Note: every value here is a machine-learned estimate of the named method's result; none was calculated or measured. Some random noise has been added.

The ML-estimated r2SCAN data give the interface segregation energy (referenced to the dopant inside the semiconductor, negative if the best interface site attracts it) for one N atom in place of a host Ge atom placed at the a-Ga₂O₃-on-Ge(001) interface (remark: an idealized interface; a learned potential made the glass) as about -2.1 eV.
ML-estimated r2SCAN predicts the dopant segregation energy (best interface site relative to the semiconductor interior, negative if the interface is preferred) for Si occupying one Ge site at the interface of Ge(110) with an overlayer of ZrPt₃ (remark: an idealized interface) to be about -0.3 eV.
With ML-estimated r2SCAN, the segregation energy (dopant energy at the best interface site minus that inside the semiconductor) for a single W interstitial at the interface of HfRu (relaxed from COD 1538250) on Si(110) (remark: an idealized interface) is about -3.5 eV.
Estimated interface segregation energy for the Mo interstitial at the interface between a-Al₂Mg₂O₅ and Si(001) (remark: an idealized interface; a learned potential made the glass) (ML-estimated r2SCAN): 0.0 eV.
At the ML-estimated r2SCAN level, the bulk-to-interface segregation energy for one Au atom in an interstitial position at the interface of Y₃Si₅ on Ge(110) (remark: an idealized interface) is -3.85 eV.
With the ML-estimated r2SCAN functional, the dopant segregation energy (positive if the dopant prefers the semiconductor interior to every interface site) for the a-Sc₂O₃/Si₃Ge(001) heterointerface hosting F at an interstitial site (remark: an idealized interface; a learned potential made the glass) works out to about -1.99 eV.
For a single As atom replacing Si at the plane of contact between Mo₃Ga and Si(111) (remark: an idealized interface), the interfacial segregation energy (energy at the preferred interface site, taking the semiconductor interior as zero) expected from ML-estimated r2SCAN is -0.6 eV.
The segregation energy (negative when the best interface site is more stable than a site inside the semiconductor) for the HfSi/Ge(110) heterointerface hosting one Fe atom in an interstitial position (remark: an idealized interface), according to ML-estimated r2SCAN, is about -3.2 eV.
With exchange and correlation described by ML-estimated r2SCAN, the energy of segregation (dopant at the optimal interface site minus dopant in the semiconductor) for the Ru interstitial at the Si(001) face beneath a layer of Mg (hcp) (remark: an idealized interface) is -2.2 eV.
ML-estimated r2SCAN | B at an interstitial site at the buried interface of Rh-covered Si(001) (remark: an idealized interface) | segregation energy (dopant energy at the best interface site minus that inside the semiconductor) | -3.6 eV
The table lists the ML-estimated r2SCAN segregation energy (negative when the best interface site is more stable than a site inside the semiconductor) for the Ga (α-gallium)/Ge(001) heterointerface hosting Mg substituting for Ge (remark: an idealized interface) as -1.35 eV.
Within the ML-estimated r2SCAN approximation, the interfacial segregation energy (energy at the preferred interface site, taking the semiconductor interior as zero) for the Pd interstitial at the buried interface of Y₃Ge₅-covered Si(111) (remark: an idealized interface) takes the value about -1.2 eV.
The table lists the ML-estimated r2SCAN segregation energy (minimum dopant energy over interface sites minus its energy within the semiconductor) for a single Cr interstitial where a-Dy₀.₉Si₀.₁O₁.₅₅ meets SiGe(001) (remark: an idealized interface; a learned potential made the glass) as -7.21 eV.
[ML-estimated r2SCAN] The best-site segregation energy (interface minus semiconductor interior) for the Fe interstitial in the interfacial region of NiSi₂ (fluorite type)/Si(110) (remark: an idealized interface) is -2.0 eV.
